amorphous W52B34Lu14
functional: ML-r²SCAN
remark: a learned potential made the glass; the modulus is about 15% above a fully relaxed glass's
Young's modulus E: 220 GPa

amorphous Sb19As3Te78
functional: ML-r2SCAN+rVV10
remark: a learned potential made the glass
Young's modulus E: 20.4 GPa

a-SiPSe (atomic ratio Si:P:Se = 13:15:72)
functional: ML-r2SCAN+rVV10
remark: a learned potential made the glass
Young's modulus E: 13.1 GPa

a-Si28.3Al15.2O10.7N45.8
functional: ML-r2SCAN+rVV10
remark: a learned potential made the glass
Young's modulus E: 226 GPa

a-Ti24.9Pb6.8Si3.9O64.4
functional: ML-r2SCAN+rVV10
remark: a learned potential made the glass
Young's modulus E: 84 GPa

a-Hf29.1Lu5.1O65.8
functional: ML-r2SCAN+rVV10
remark: a learned potential made the glass
Young's modulus E: 146 GPa

a-Ge20.1K10.4La9.6O59.8
functional: ML-r2SCAN+rVV10
remark: a learned potential made the glass
Young's modulus E: 52.7 GPa

a-SiC0.136 (ρ = 2.324 g/cm³)
functional: ML-r2SCAN+rVV10
remark: a learned potential made the glass
Young's modulus E: 127 GPa